Estimates, from a fitted model

Columns: ML-estimated tensile modulus [GPa]; ML-estimated modulus of compression [GPa]; ML-estimated atomic volume [Å³]; ML-estimated Debye temperature [K]; ML-estimated melting point [K]
OsBr₂O: 56 37.5 21.3 177 780
Er₂Yb₂Tb₂Si₆O₂₁: 186 149 12.73 481 2163
triclinic FeH₅NO₁₀P₃ (P1̄, no. 2): 52 37.8 10.67 413 686
Os₂.₈Ge₁.₂I₀.₉₅: 105 89 18.69 197 1565
Ni₀.₉Mn₀.₁: 222 180 11.18 447 1682
EuFe₂As₀.₉₉P₁.₀₁: 121 53 17.11 290 1440
LaAl1.16Si0.84: 131 80 22.8 440 1834
FePb: 92 58 19.92 206 1152
Sm₂CaAl₂O₇: 260 173 11.19 604 2070
ScPS₄: 40.1 27.6 22.3 277 1119
cubic Au₀.₉Co₀.₁ (Fm3̄m, no. 225): 89 165 16.39 165 1160
Ga₃Bi₀.₃As₀.₇N₀.₉₁: 103 84 17.83 282 980
Ta₄GeTe₄: 63 44.5 25.9 174 1547
TiInSb₂Pd₂: 97 98 20.8 243 1149
Mn₂B₄Mo: 400 242 8.68 774 2182
Ca₂YCu₃O₇: 168 124 11.83 483 1625